These calculated values have been blurred a little, so none is exact

Compound & Symmetry & Case & Functional & Remark & Result \\
\hline
HfZrO4 & Pc & Zr vacancy immediately neighbouring Si on the Hf sublattice, an ordered alloy & approximate HSE06 & Si_Hf–v_Zr(0) can rearrange into a lower defect; the host may rearrange around Si_Hf–v_Zr(0); Si_Hf–v_Zr can rearrange into a lower defect; v_Zr(0) can rearrange into a lower defect; the host may rearrange around v_Zr(0); v_Zr can rearrange into a lower defect & binding energy with the Fermi level at the host's own trapped hole's level 0.3 eV \\
diamond (C) & - & Be_C-H_i pair & approximate HSE06 & - & binding energy, neutral complex from neutral partners 4.18 eV \\
β-Ga2O3 & - & Ge on Ga's site next to interstitial O & approximate HSE06 & - & binding energy for all-neutral constituents 0.97 eV \\
wurtzite BeO & - & 1NN complex of a vacant Be site with a single Be vacancy & approximate HSE06 & v_Be–v_Be can rearrange into a lower defect & energy released by the reaction v_Be(-1) + v_Be(0) → v_Be–v_Be(-1) 1.2 eV \\
cubic CdTe & - & 1NN complex of the Ag_Cd substitutional defect with a single Te vacancy & approximate HSE06 & - & binding energy, neutral complex from neutral partners 1.24 eV \\
monoclinic HfO2 & P21/c & nearest-neighbour pair of the Si_Hf substitutional defect and Li at an interstitial site & approximate HSE06 & - & ε(+1/-1) − E_V 4.49 eV \\
wurtzite GaN & P63mc & As_N-F_N pair & approximate HSE06 & - & E(+2/0) − E_VBM 3.16 eV \\
InGaZnO4 & P2/m & W on In's site next to a vacancy of Ga, an ordered alloy & approximate HSE06 & W_In–v_Ga can rearrange into a lower defect; W_In(+3) may not be converged; the host may rearrange around v_Ga(0); v_Ga can rearrange into a lower defect & Fermi-level-dependent binding energy at the valence band's top 0.23 eV \\
monoclinic ZrO2 & - & La on the Zr site beside substitutional Cl on the O sublattice & approximate HSE06 & - & binding energy at E_F = the conduction band's bottom 0.35 eV \\
Si-I & - & C at a site normally held by Si directly beside Li at an interstitial site & approximate HSE06 & - & binding energy (positive if they attract) (Fermi level at the conduction band's bottom) -0.04 eV \\
zinc-blende SiGe & - & nearest-neighbor pair of the Si vacancy and Sn replacing a Ge atom, an ordered alloy & approximate HSE06 & Sn_Ge(0) can rearrange into a lower defect & binding energy for Sn_Ge(0) + v_Si(0) → Sn_Ge–v_Si(0) 0.52 eV \\
2H-MoS2 & - & complex of F in place of one S atom and a vacant Mo site & approximate HSE06 & - & binding energy (positive if they attract) (F_S(0) + v_Mo(-2) → F_S–v_Mo(-2)) 2.11 eV \\
HfSiO4 & I41/amd & substitutional F on the O sublattice next to Y at a Hf site & approximate HSE06 & the host may rearrange around F_O–Y_Hf(-2) & 0/-2 ionization level above the VBM 5.36 eV \\
BN & F-43m & Mn_int, q = 0, zinc-blende, unpaired electrons: 1 & approximate r2SCAN & If the spin changes on the way, to 3 unpaired electrons, the barrier in r2SCAN could be as low as 1.60 eV; If the spin changes on the way, to 3 unpaired electrons, the barrier in HSE06 could be as low as 1.38 eV & migration barrier (in all three dimensions) 2.02 eV \\
germanium & - & complex of an In_Ge substitution and a F atom at an interstitial site & approximate HSE06 & - & binding energy (positive if they attract) (Fermi level at mid-gap) -0.13 eV \\
wurtzite AlN & - & Si substituting for Al beside Be at an Al site & approximate HSE06 & - & complex binding energy, Be_Al(0) + Si_Al(+1) → Be_Al–Si_Al(+1) -0.32 eV \\